Rough figures, taken from calculations and perturbed at random.

Our approximate HSE06 estimate of the (1-/0) charge transition level below the CBM for a Sr substitutional on Hf paired with an Y substitutional on Hf in baddeleyite-type HfO₂ (remark: the host may rearrange around Sr_Hf–Y_Hf(0); the host may rearrange around Sr_Hf–Y_Hf(-1)) is 4.63 eV.
The approximate HSE06 value of the (1+/2+) charge transition level below the CBM for an As substitutional on N paired with Li at an interstitial site in GaN is 3.2 eV.
In approximate HSE06, the (1-/0) charge transition level below the CBM associated with a La substitutional on Zr in monoclinic ZrO₂ is about 4.50 eV.
Modelling Zn on In's site next to Zn on In's site in bixbyite In2O3 (Ia-3) (remark: the host may rearrange around Zn_In–Zn_In(+1)) with approximate HSE06, one finds that the (0/1+) charge transition level below the CBM is 2.04 eV.
The predicted (1-/0) charge transition level below the CBM for an In substitutional on Hf paired with a Mg substitutional on Hf in baddeleyite-type HfO₂ (remark: the host may rearrange around In_Hf–Mg_Hf(0)), using approximate HSE06, is about 4.59 eV.
For a C substitutional on O paired with a F substitutional on O in monoclinic ZrO₂ (remark: C_O–F_O(+7) may not be converged), the (5+/7+) charge transition level below the CBM at the approximate HSE06 level of theory is about 2.74 eV.
According to approximate HSE06, the (3-/2-) charge transition level below the CBM for a monovacancy paired with F at an interstitial site in Ge equals about -0.31 eV.
Modelling a P substitutional on Si paired with a vanadium substitutional on Si in 4H-SiC with approximate HSE06, one finds that the (0/1+) charge transition level below the CBM is about 1.4 eV.
The approximate HSE06 prediction for the (1-/0) charge transition level below the CBM of a Si vacancy paired with H at an interstitial site in beta-Si₃N₄ (remark: the host may rearrange around v_Si–H_i(0); the host may rearrange around v_Si–H_i(-1)) is 4.4 eV.
We consider a Ca substitutional on Hf paired with a N substitutional on O in monoclinic HfO₂, for which the approximate HSE06 (2-/0) charge transition level below the CBM is 3.36 eV.
Approximate HSE06 (4-/3-) charge transition level below the CBM for a vacancy of O next to a vacancy of O in hexagonal La2O3 (P-3m1): 0.15 eV.
For the (1-/0) charge transition level below the CBM for a B substitutional on Si paired with a La substitutional on Hf in zircon-type HfSiO₄, the approximate HSE06 value is about 5.8 eV.
Approximate HSE06 predicts the (1+/3+) charge transition level below the CBM for B on Be's site next to a vacancy of O in wurtzite BeO (P63mc) (remark: B_Be–v_O can rearrange into a lower defect) to be about 6.30 eV.
In the approximate HSE06 description of a vacancy of O next to a vacancy of Si in Si2N2O (Cmc21) (remark: v_O–v_Si(-3) may not be converged; v_O–v_Si(-4) may not be converged), the (4-/3-) charge transition level below the CBM is 0.5 eV.
Approximate HSE06 predicts the (0/1+) charge transition level below the CBM for an As substitutional paired with a Sb substitutional in Si to be 0.6 eV.
System: a N vacancy paired with H at an interstitial site in AlN; functional: approximate HSE06; (1-/0) charge transition level below the CBM: 0.79 eV.
Using approximate HSE06, we find that the (1-/1+) charge transition level below the CBM for a Ge substitutional on La paired with the O self-interstitial in hexagonal La₂O₃ is about 4.12 eV.
Our approximate HSE06 estimate of the (2-/1-) charge transition level below the CBM for a Ca substitutional on Hf paired with a Ta substitutional on Hf in monoclinic HfO₂ is 0.70 eV.
